{"formula": "MnF₂", "sg": "P-6m2", "case": "at a temperature of 300 K", "xc": "ML-r2SCAN+U", "isotopically pure lattice thermal conductivity [W/(m K)]": 5}
{"formula": "C₁₈H₃₂N₄O₄", "sg": "P-1", "case": "at a temperature of 300 K", "xc": "ML-r2SCAN+rVV10", "isotopically pure lattice thermal conductivity [W/(m K)]": 1.7}
{"formula": "K₄Pr₂Se₃S₄", "sg": "P2", "case": "temperature: 300", "xc": "ML-r²SCAN", "mean lattice thermal conductivity with one isotope of each element at 300 K by the Boltzmann equation in r2SCAN [W/(m K)]": 1.3}
{"formula": "Cd₅Al₂S₈", "sg": "I-4m2", "case": "at a temperature of 300 K", "xc": "ML-r²SCAN", "isotopically pure lattice thermal conductivity [W/(m K)]": 4}
{"formula": "Ca4Nb2O9", "sg": "P-3c1", "case": "at 300 K", "xc": "ML-r²SCAN", "isotopically pure lattice thermal conductivity [W/(m K)]": 5}
{"formula": "Al₄Si₄C₇", "sg": "R-3m", "case": "at a temperature of 300 K", "xc": "ML-r²SCAN", "isotopically pure lattice thermal conductivity [W/(m K)]": 76}
{"formula": "Y₂GeCl₂", "sg": "P-3m1", "case": "at a temperature of 300 K", "xc": "ML-r2SCAN+rVV10", "isotopically pure lattice thermal conductivity [W/(m K)]": 6}
{"formula": "CaB₂TeO₆", "sg": "Fdd2", "case": "at a temperature of 300 K", "xc": "ML-r²SCAN", "isotopically pure lattice thermal conductivity [W/(m K)]": 2.5}
{"formula": "InAgO₂", "sg": "P6₃/mmc", "case": "at a temperature of 300 K", "xc": "ML-r²SCAN", "isotopically pure lattice thermal conductivity [W/(m K)]": 23}
{"formula": "Au₈(AsO₄)₇(PO₄)", "sg": "C2", "case": "at a temperature of 300 K", "xc": "ML-r2SCAN+U", "isotopically pure lattice thermal conductivity [W/(m K)]": 2.8}
{"formula": "Cu3V2O8", "sg": "Cmc21", "case": "at 300 K", "xc": "ML-r2SCAN+U", "isotopically pure lattice thermal conductivity [W/(m K)]": 3}
{"formula": "CsNaTiO₃", "sg": "Cmcm", "xc": "ML-r²SCAN", "mean lattice thermal conductivity with one isotope of each element at 300 K by the Boltzmann equation in r2SCAN [W/(m K)]": 4}
{"formula": "NaYSiS₄", "sg": "Pnma", "case": "at a temperature of 300 K", "xc": "ML-r²SCAN", "isotopically pure lattice thermal conductivity [W/(m K)]": 1.9}
{"formula": "Mg4Zn4TeS7", "sg": "P-4m2", "xc": "ML-r2SCAN+rVV10", "mean lattice thermal conductivity with one isotope of each element at 300 K by the Boltzmann equation in r2SCAN [W/(m K)]": 11}
{"formula": "Li₃SrMnN₃", "sg": "R-3", "case": "at a temperature of 300 K", "xc": "ML-r²SCAN", "isotopically pure lattice thermal conductivity [W/(m K)]": 5}
{"formula": "KBa₂Sr₂Ca₂H₅S₄", "sg": "Ccce", "xc": "ML-r2SCAN+rVV10", "mean lattice thermal conductivity with one isotope of each element at 300 K by the Boltzmann equation in r2SCAN [W/(m K)]": 3}